Estimated by a model fitted to DFT

cubic ZrN(100)/cubic MnS(100) junction by ML-estimated r2SCAN+rVV10 (remark: this method failed a lab check: work of separation) -> work of separation 1.38 J m⁻²
Fm-3m Ni(111) on Pm-3m NiAl(111) by ML-estimated r2SCAN+rVV10 -> work of separation 4.05 J m⁻²
Fm-3m LuS(100) on I4/mmm Hf3Te2(001) by ML-estimated r2SCAN+rVV10 -> work of separation 0.82 J m⁻²
P-6m2 InSe(0001) on P4/nmm Ba2OTe(001) by ML-estimated r2SCAN+rVV10 -> work of separation 0.31 J m⁻²
I4/mcm Pt3Ge(211) on P63/mmc MnAs(10-10) by ML-estimated r2SCAN+rVV10 -> work of separation 2.3 J m⁻²
F-43m ScPdSb(100) on Fm-3m SrS(100) by ML-estimated r2SCAN+rVV10 -> work of separation 1.2 J m⁻²
Na$_{2}$O(111)–Rh(111) interface by ML-estimated r2SCAN+rVV10 (remark: this method failed a lab check: a work of adhesion's change between two substrates) -> work of separation 0.62 J m⁻²
Pm-3m SrTl(100) on Pm-3m KMgF3(100) by ML-estimated r2SCAN+rVV10 (remark: this method failed a lab check: work of separation) -> work of separation 1.06 J m⁻²
cubic TmAu(110)/triclinic HfZrO$_{4}$(001) [baddeleyite (001)] junction by ML-estimated r2SCAN+rVV10 (remark: this method failed a lab check: work of separation) -> work of separation 2.01 J m⁻²
hexagonal Ta$_{2}$AlC(0001)/rhombohedral KLaTe$_{2}$(10-14) junction by ML-estimated r2SCAN+rVV10 (remark: this method failed a lab check: work of separation) -> work of separation 1.41 J m⁻²
ZrC(110)–CuAu(101) interface by ML-estimated r2SCAN+rVV10 (remark: this method has passed no lab check, and failed one on pairs that react) -> work of separation 3.49 J m⁻²
orthorhombic SrSn(111)/cubic Co(111) junction by ML-estimated r2SCAN+rVV10 -> work of separation 2.13 J m⁻²
tetragonal NbPd$_{3}$(001)/cubic CuAu$_{3}$(110) junction by ML-estimated r2SCAN+rVV10 -> work of separation 3.71 J m⁻²
orthorhombic Cu$_{2}$GeTe$_{3}$(010)/orthorhombic ZrO$_{2}$(110) junction by ML-estimated r2SCAN+rVV10 (remark: this method failed a lab check: work of separation) -> work of separation 0.61 J m⁻²
tetragonal FeNi(001)/orthorhombic SiS$_{2}$(110) junction by ML-estimated r2SCAN+rVV10 (remark: this method failed a lab check: work of separation) -> work of separation 1.11 J m⁻²
Pm-3n Mo3Si(100) on Pm-3m LaSn3(111) by ML-estimated r2SCAN+rVV10 -> work of separation 2.72 J m⁻²